# ML estimates (not first-principles results)

Crystal; Space group; System; Method; Result
Mn₂LuTaO₆; #146; -; ML-r2SCAN+rVV10; formation enthalpy -2.92 eV per atom
Mg2TiO4; Pnma; (210) surface, from the bulk band edges; ML-r2SCAN; valence band maximum below the vacuum level 7.67 eV
Pd₃ThS₄; #223; (221) face; ML-r2SCAN; ΔE_N* (r2SCAN) 0.78 eV
Pb₆MgRu₃Al₂O₂; #166; -; ML-PBEsol; formation enthalpy -0.57 eV per atom